ML estimates for possibly hypothetical materials.

Compound & Symmetry & Functional & Remark & Predicted band gap [eV] \\
\hline
triclinic Mg2Rb4IF14 & P1, No. 1 & ML-HSE06 & - & 2.02 \\
tetragonal Zn2NbTi5 & I4/mmm, No. 139 & ML-HSE06 & - & 0.00 \\
rhombohedral MoScSr2O6 & R-3, No. 148 & ML-HSE06 & - & 0.94 \\
triclinic Be3ZnCd4S8 & P1, No. 1 & ML-HSE06 & - & 3.37 \\
monoclinic SiC6P2H18Cl4 & C2/c, No. 15 & ML-DD-r²SCANH with spin-orbit coupling & - & 7.45 \\
orthorhombic In3BiTe6 & Pmn2_1, No. 31 & ML-HSE06 & - & 1.07 \\
rhombohedral LaSnAsSe & R3m, No. 160 & ML-HSE06 & - & 0.64 \\
monoclinic Bi12Ni4Fe3Ti & Pm, No. 6 & ML-HSE06 & - & 0.00 \\
tetragonal Be3ZnSe3S & P4_2/mcm, No. 132 & ML-HSE06 & - & 3.50 \\
triclinic Sr6Bi2SbGa & P1, No. 1 & ML-HSE06 & - & 0.74 \\
monoclinic SmPr12Sr9H3O30 & P2_1/m, No. 11 & ML-GW (G0W0 from r²SCAN) & 4f levels left out & 5.41 \\
orthorhombic Zr2AsP3O14 & Pnma, No. 62 & an ML model of an optimally tuned hybrid with spin-orbit coupling & - & 7.49 \\
Ag2MoO3(TeO3) & P213 & ML-HSE06 & - & 3.74 \\
tetragonal Nb2BaKO5F & P4/mmm, No. 123 & ML-HSE06 & - & 0.00 \\
monoclinic GdSiAlO5 & P2_1/c, No. 14 & ML-HSE06 & - & 6.64 \\
orthorhombic Mg3Rb2Se4 & Ibam, No. 72 & ML-HSE06 & - & 3.64 \\
ZrTaBiSbIr2 & P-1 & ML-HSE06 & - & 0.86 \\
LuCdBiO4 & P42/mbc & ML-HSE06 & - & 2.96 \\
triclinic Th2Ba4O9 & P-1, No. 2 & ML-evGW0 & - & 5.46 \\
LuPd2Sn & Fm-3m & ML-HSE06 & - & 0.00 \\
orthorhombic SiH4Te & Amm2, No. 38 & ML-HSE06 & - & 3.05 \\
triclinic TiBaSiO5 & P1, No. 1 & ML-PBE0 & - & 5.29 \\
monoclinic Ti2HfO6 & C2/c, No. 15 & an ML model of an optimally tuned hybrid with spin-orbit coupling & - & 5.00 \\
C12H8MoP2O4Zn & P21/m & ML-HSE06 & - & 3.11 \\